These calculated values have been blurred a little, so none is exact.

Modelling S in place of Ge or Si at the interface of Si0.5Ge0.5 on Si(001) (0.84×10¹⁴ per cm²) (remark: the alloy is an ordered stand-in) with approximate r2SCAN meta-GGA, one finds that the ΔE_seg (bulk Si → interface) is about -0.04 eV.
The approximate HSE06 + SOC data give the change in electron barrier height (ΔΦ_B,n) for S in a void of the film (site 1, with 4 Ti, 2 Ge and 1 Si as neighbours) at a contact of amorphous Ti0.62(Si,Ge)0.38 on Si0.5Ge0.5, sample 4 as -0.06 eV.
The approximate HSE06 hybrid DFT prediction for the segregation energy from bulk InP of F as an interstitial at the interface of In0.5Al0.5As on InP(001) (1.43×10¹⁴ per cm²) is -0.6 eV.
With approximate r²SCAN+rVV10 with HSE06 band edges, the barrier height Φ_Bp for tetragonal AlInAs2(100) [zincblende (110)] with a trigonal Ta2C(01-11) overlayer (remark: this method failed a lab check: a barrier's change between two metals on one substrate) is 0.91 eV.
With the approximate HSE06 hybrid DFT functional, the segregation energy from bulk Si0.5Ge0.5 for an interstitial fluorine impurity at the film-substrate interface of Si0.5Ge0.5 on Ge(001) (2D concentration of 1.55×10¹⁴ atoms per cm²) (remark: the alloy is an ordered stand-in) works out to -0.1 eV.
For reference, the approximate r²SCAN+rVV10 with HSE06 band edges valence band lineup (film measured from the substrate) for tetragonal InGaAs2(112) [zincblende (110)] deposited on cubic Y2O3(110) is 3.3 eV.
The approximate r2SCAN meta-GGA migration barrier in all three dimensions for v_Ti-mediated Ag_Ti diffusion in rock-salt TiC (remark: The search reached its limit of time before it had tried every likely hop, so a lower path is likelier than usual; The C atoms round a vacancy of Ti can bond to each other in many ways, of which a search meets only some) is 5.8 eV.
Going by approximate r²SCAN (Ansatz, unrelaxed), the change in electron barrier height (ΔΦ_B,n) for the Se impurity occupying Si site 4 in the amorphous Ti0.50Si0.50 contact film on Si (sample 18, neighbouring atoms: 2 Ti and 3 Si) should be -0.22 eV.
[approximate r2SCAN meta-GGA] The energy change on moving the dopant from the main interface site to the Ge lattice site in the seventh atomic layer on the Ge side for Se_Ge at the GaAs/Ge(001) heterointerface (2D concentration of 1.55×10¹⁴ atoms per cm²) is 0.36 eV.
This section concerns In0.125Al0.875N/AlN on Al0.625Ga0.375N(0001) (remark: this method failed a lab check: barrier for holes), whose valence band lineup (first layer measured from the second layer) in approximate HSE06 + SOC is 0.4 eV.
With the approximate r²SCAN+rVV10 functional, the interfacial work of separation for monoclinic ScAl3N4(010) [wurtzite (11-20)] on top of monoclinic ZrS3(001) works out to 0.1 J/m^2.
The segregation energy from bulk Si0.75Ge0.25 for tellurium occupying germanium or silicon sites at the interface of silicon grown on (001)-oriented Si0.75Ge0.25 (2D concentration of 1.66×10¹⁴ atoms per cm²) (remark: the alloy is an ordered stand-in), according to approximate HSE06 hybrid DFT, is -0.10 eV.
For a Σ13(510) grain boundary in Cu with C in hole 1 and O for its roomy atom and its tight atom taken out, approximate r²SCAN (Ansatz, on a learned potential's structure, coarse mesh) gives the E_seg per defect as about -0.80 eV.
